Approximate values: calculated results with some random noise added.

The binding energy E_b (energy released on pairing) for Al_Si× + H_i• → (Al_Si–H_i)• for Al on Si's site next to interstitial H in Si2N2O (Cmc21), according to approximate HSE06, is 0.35 eV.
Q: What is the approximate HSE06 binding energy E_b (energy released on pairing) for B_Si′ + P_Si• → (B_Si–P_Si)× for B on Si's site next to P on Si's site in 4H-SiC (P63mc)? A: 0.41 eV.
With the approximate r2SCAN functional, the binding energy E_b (energy released on pairing) for Mg_Al′ + Vac_N••• → (Mg_Al–Vac_N)•• for the vacancy-Mg pair (Vac_N–Mg_Al) in 2H-aluminium nitride works out to 2.4 eV.
In the case of La on Hf's site next to a vacancy of O in monoclinic HfO2 (P21/c), the binding energy E_b (energy released on pairing) for La_Hf× + Vac_O•• → (La_Hf–Vac_O)•• from approximate r2SCAN is about 0.8 eV.
In this work, the binding energy E_b (energy released on pairing) for H_i× + H_i× → (H_i–H_i)× for the H-H pair (H_i–H_i) in cubic C (carbon) (Fd-3m, No. 227) at the approximate HSE06 level is 2.40 eV.
The value we adopt for the approximate HSE06 binding energy E_b (energy released on pairing) for F_C••• + Si_C× → (F_C–Si_C)••• of the Si-F pair (Si_C–F_C) in 4H-carborundum is 0.4 eV.
